Estimates, from a fitted model

compound | ML-estimated temperature of fusion [K]
V3Fe = 1700
LaCo2Zn20 = 1100
RbH3Cl4 = 300
Gd5In3 (I4/mcm) = 1500
Na3ZnH5 = 630
Zn0.35Cu0.65Cr2S4 (Fd-3m) = 1600
NdGdO3 = 2400
Pt7Ge2 = 1400